Machine-learning estimates, not calculations

monoclinic ZrO₂ in P2₁/c, #14, Re–Si complex (Re(Zr)–Si(O))
functional: ML-estimated hybrid DFT (HSE06)
complex binding energy (energy released on pairing) for Fermi level at the host's own trapped hole's level: -3.71 eV